Hf14Fe9Si14Ge5 (P21/m), neutral Ge vacancy, Ge-rich | ML-r²SCAN | defect formation enthalpy ΔHf 1.60 eV
KRbSiO3 (C2/m) | ML-PBE0 (remark: without LO-TO splitting) | highest phonon wavenumber at q = 0 (without LO–TO splitting) 1053 1/cm
(0001)-oriented MgMn4S5 surface (R-3m) | ML-r2SCAN+rVV10 | E_vac − E_VBM 5.56 eV
SrCN2(01-12)/Si(100), lattice match 3 | ML-r2SCAN+rVV10 (remark: this method failed a lab check) | interfacial work of separation 1.01 J/m2
non-crystalline B0.41Na0.26Si0.21Zr0.12O1.405 | ML-r²SCAN (remark: a learned potential made the glass) | dielectric constant κ (static) 6.35
Hf (P63/mmc), single selenium impurity atom | ML-r²SCAN | ΔH_sol (elemental solute reference) -0.31 eV
Pd3MoO8 (R-3m) | ML-r2SCAN+U+rVV10 | effective mass of electrons 1.66 mₑ
Be7TlSn8As16 (I-4) | ML-r²SCAN | bulk modulus K 64 GPa
LaBr2F (C2/c) | ML-r²SCAN | enthalpy of formation -3.06 eV/atom
non-crystalline Si0.13Sb0.26Se0.61 | ML-r2SCAN+D3 (remark: a learned potential made the glass) | predicted band gap Eg excluding band-tail states 1.80 eV
Rb4Au2O (I4/mmm) | ML-r2SCAN+D4 | modulus of elasticity in shear 7.3 GPa
amorphous In46Ga22Zn16Sn16 oxide | ML-r2SCAN+rVV10 (remark: a learned potential made the glass) | mass density (ρ) 6.37 g/cm^3